Source of all values: a machine-learned model estimating the named method's output, not calculations or measurements. Some random noise has been added.

The ML-estimated HSE06 prediction for the binding energy of the complex (neutral defects, energy released on pairing) of a complex of interstitial H and a Bi dopant on a Si site in zircon-type ZrSiO₄ is 1.7 eV.
Note on the S interstitial complexed with the Mo interstitial in rutile TiO2: pair binding energy (positive means attraction) for neutral defects with ML-estimated HSE06 is 2.2 eV.
Checked the ML-estimated HSE06 pairing energy (neutral defects, > 0 is attractive) for the S-Cr pair (S_{i}–Cr_{i}) in hexagonal La2O3 and got 4.3 eV.
For reference, the ML-estimated HSE06 binding energy (positive if they attract) (between neutral defects) for a vacancy of P next to interstitial Mn in zinc-blende InP (F-43m) is about 1.8 eV.
The predicted binding energy (positive means attraction) for neutral defects for As on N's site next to interstitial Fe in beta-Si3N4 (P63/m), using ML-estimated HSE06, is about 0.6 eV.
Evaluating the binding energy (positive if they attract) (between neutral defects) for interstitial S paired with Ca on a lattice site in diamond (C) with ML-estimated HSE06 gives 4.9 eV.
ML-estimated HSE06 complex binding energy (neutral defects, energy released on pairing) for interstitial Ag next to interstitial Mn in MgO (Fm-3m): 2.2 eV.
Entry for interstitial C next to interstitial Sc in ZrSiO4 (I41/amd): ML-estimated HSE06 binding energy for neutral defects (> 0 is attractive) = 4.15 eV.
Turning to a missing O atom next to a substitutional In impurity at the Sc site (VO–InSc) in cubic O3Sc2, the ML-estimated HSE06 binding energy (positive if they attract) (between neutral defects) amounts to about 0.5 eV.
